Machine-learning estimates for real and hypothetical materials.

With ML-DFT-r2SCAN, we obtain for C22H26N4O4 (P-1) an electron mass (along c) of 4.0 m_e.

With ML-r2SCAN+rVV10, we obtain for UO3(100) covered by NaCl(100) an interface dipole of -0.62 eV.

Calculations on Ti6Sn2P (P-62m) with ML-DFT-r2SCAN yield a permittivity at 633 nm (ε1) of -2.7.

Calculations on Sc2LaTl (Cmcm) with ML-DFT-r2SCAN yield a magnetic moment of 0.258 μB/atom.

With ML-r2SCAN+rVV10, we obtain for O14H18Cl2Nb2Pd (P-1) a distance to the next valence band of 0.043 eV.

Calculations on La10Si2Sn3Ge7 (R-3m) with ML-DFT-r2SCAN yield a wavelength (dip in reflectance) of 532 nm.

With ML-DFT-r2SCAN, we obtain for RbSmW2O8 (C2/c) a transverse sound speed of 2.49 km/s.

With ML-HSE06+D3, we obtain for Zn4OSe2S (I-4) a density of 5.35 g/cm³.

With ML-r2SCAN+rVV10, we obtain for Na6TeO5 (P31m) a magnetic moment of 0.000 μB/atom.

Calculations on Mn2As4CS7 (P-1) with ML-DFT-PBEsol yield a magnetisation of 0.003 T.

With ML-r2SCAN + spin-orbit coupling, we obtain for AgInScSe3 (P21/m) a r2SCAN gap with the coupling of 0.31 eV.

With ML-DFT-r2SCAN, we obtain for Sc3Ga2Co8Re6Pd (Im-3m) a reflectance (650 nm) of 58.0 %.